Estimates for ideal, clean interfaces

Mo5Si3(110) grown on NaHF2(01-12) was studied in ML-estimated r2SCAN+rVV10 (remark: this method failed a lab check: work of separation), where its work of separation equals 1 J/m². Within ML-estimated r2SCAN+rVV10, Cu2GeTe3(010) grown on V3Sb(110) is found to have a work of separation of 3.3 J/m². Within ML-estimated r2SCAN+rVV10, FeRh(110) grown on Nb4N5(100) is found to have a work of separation of 2.5 J/m². Hf2Ge(101) grown on IrSi(101) was studied in ML-estimated r2SCAN+rVV10, where its work of separation equals 3.5 J/m². Within ML-estimated r2SCAN+rVV10, RuB2(001) grown on δ-NbN(100) is found to have a work of separation of 2.7 J/m². I4/mmm Sr3Ti2O7(001) on F-43m LiAlSi(100) was studied in ML-estimated r2SCAN+rVV10, where its work of separation equals 1.5 J/m². VB2(10-11) grown on Ta2Ni(101) was studied in ML-estimated r2SCAN+rVV10, where its work of separation equals 4.6 J/m². Pm-3m PrB6(111) on Pbcm CaNb2O4(010) was studied in ML-estimated r2SCAN+rVV10 (remark: this method failed a lab check: work of separation), where its work of separation equals 1.3 J/m². C2/c Nb2O5(100) on R-3c Cr2O3(01-12) was studied in ML-estimated r2SCAN+rVV10, where its work of separation equals 2.7 J/m². TiSi2(001) [Cmcm] grown on Nb3B2(100) was studied in ML-estimated r2SCAN+rVV10, where its work of separation equals 3.9 J/m². Within ML-estimated r2SCAN+rVV10, Sb2Se3(100) grown on LaInO3(100) is found to have a work of separation of 0.6 J/m². Bi2Se3(0001) grown on Ba2OTe(001) was studied in ML-estimated r2SCAN+rVV10, where its work of separation equals 0.4 J/m². Within ML-estimated r2SCAN+rVV10, Pm-3n Nb3Sn(100) on Pnma CaTiO3(010) (remark: this method failed a lab check: work of separation) is found to have a work of separation of 2.8 J/m². Within ML-estimated r2SCAN+rVV10, Pm-3m PdCu3(111) on Pmc21 ScAlN2(100) [wurtzite (11-20)] (remark: this method failed a lab check: work of separation) is found to have a work of separation of 1.9 J/m². Within ML-estimated r2SCAN+rVV10, Im-3m Ra(110) on I4/mcm Nb5Ge3(110) is found to have a work of separation of 1.8 J/m². Pt2Si(100) grown on PtCoO2(0001) was studied in ML-estimated r2SCAN+rVV10, where its work of separation equals 4.7 J/m².